{"formula": "CaMn2Rh2O6", "sg": "P-421c", "xc": "ML-r2SCAN+U", "conduction-band effective mass [m0]": 1.02}
{"formula": "Ba2ScTaSe6", "sg": "Fm-3m", "xc": "ML-r2SCAN+rVV10", "conduction-band effective mass [m0]": 0.238}
{"formula": "BaRu(AlO3)2", "sg": "R-3c", "xc": "ML-r²SCAN", "conduction-band effective mass [m0]": 10.8}
{"formula": "ZnNbO3F", "sg": "C2/m", "xc": "ML-r²SCAN", "conduction-band effective mass [m0]": 2.75}
{"formula": "Sr4AlVO8", "sg": "Pnma", "xc": "ML-r²SCAN", "conduction-band effective mass [m0]": 7.4}
{"formula": "C17H15ClO", "sg": "P-1", "xc": "ML-r2SCAN+rVV10", "conduction-band effective mass [m0]": 6.5}
{"formula": "SrIn2Pd6Se3S7", "sg": "Cccm", "xc": "ML-r2SCAN+rVV10", "conduction-band effective mass [m0]": 0.59}
{"formula": "TiNb3O2F7", "sg": "C2/c", "xc": "ML-r2SCAN+U", "conduction-band effective mass [m0]": 7.0}
{"formula": "NaCaGd2AlTiO8", "sg": "P-421m", "xc": "ML-r²SCAN", "conduction-band effective mass [m0]": 1.61}
{"formula": "K3InPb3O9", "sg": "P63mc", "xc": "ML-HSE06 with spin-orbit coupling where it matters, over all directions", "conduction-band effective mass [m0]": 0.36}
{"formula": "lead(II) arsenate", "sg": "R-3m", "xc": "ML-r²SCAN", "conduction-band effective mass [m0]": 0.57}
{"formula": "Sr2Mo3O10", "sg": "C2/m", "xc": "ML-r2SCAN+U", "conduction-band effective mass [m0]": 1.89}
{"formula": "CuSc2SbO6", "sg": "R3", "xc": "ML-r²SCAN", "conduction-band effective mass [m0]": 0.52}
{"formula": "FrRbUO2F4", "sg": "C2/m", "xc": "ML-r²SCAN", "conduction-band effective mass [m0]": 46}
{"formula": "C14H14CaN10", "sg": "P21/c", "xc": "ML-r2SCAN+rVV10", "conduction-band effective mass [m0]": 6.7}
{"formula": "C16H11AgN4O3", "sg": "P-1", "xc": "ML-r2SCAN+rVV10", "conduction-band effective mass [m0]": 5.8}
{"formula": "Cs2BO2(OH)", "sg": "P-1", "xc": "ML-r²SCAN", "conduction-band effective mass [m0]": 0.48}
{"formula": "Cs2AgPaSe4", "sg": "P2/m", "xc": "ML-r2SCAN+rVV10", "conduction-band effective mass [m0]": 6.8}
{"formula": "Na2LiLaN2", "sg": "P21/c", "xc": "ML-r²SCAN", "conduction-band effective mass [m0]": 0.40}
{"formula": "Sb2NpO6", "sg": "P-3m1", "xc": "ML-r2SCAN+U", "conduction-band effective mass [m0]": 7.8}
{"formula": "Ga2Nb4O13", "sg": "P63/m", "xc": "ML-r²SCAN", "conduction-band effective mass [m0]": 2.8}
{"formula": "Ca2Tl2CdTeS8", "sg": "P21", "xc": "ML-r²SCAN", "conduction-band effective mass [m0]": 0.59}
{"formula": "C12H7BrCl2O3S", "sg": "P-1", "xc": "ML-r2SCAN+rVV10", "conduction-band effective mass [m0]": 6.8}
{"formula": "CsTlMnCl4", "sg": "P4/nmm", "xc": "ML-r2SCAN+U+rVV10", "conduction-band effective mass [m0]": 1.00}